| formula | space group | theory | valence spin splitting coefficient α [eV Å] |
|---|---|---|---|
| CuC2N2H10Cl4 | R3m | ML-r²SCAN + spin-orbit coupling | 0.0935 |
| Rb<sub>2</sub>BiCl<sub>3</sub>F<sub>2</sub> | P-1 | ML-r²SCAN + spin-orbit coupling | 0.0000 |
| ScGa<sub>3</sub>O<sub>6</sub> | Cm | ML-r²SCAN + spin-orbit coupling | 0.0700 |
| C<sub>28</sub>H<sub>16</sub>Sn<sub>2</sub>FeP<sub>12</sub> | P-1 | ML-r²SCAN + spin-orbit coupling | 0.0000 |
| Cs2Be3Se4 | Ibam | ML-r²SCAN + spin-orbit coupling | 0.0000 |
| CsYCdSe<sub>3</sub> | Cmcm | ML-r²SCAN + spin-orbit coupling | 0.0000 |
| Cs<sub>2</sub>TaS<sub>2</sub>I<sub>2</sub>Br<sub>2</sub> | P6<sub>3</sub> | ML-r²SCAN + spin-orbit coupling | 0.1092 |
| KAlTe<sub>2</sub> | I4/mcm | ML-r²SCAN + spin-orbit coupling | 0.0000 |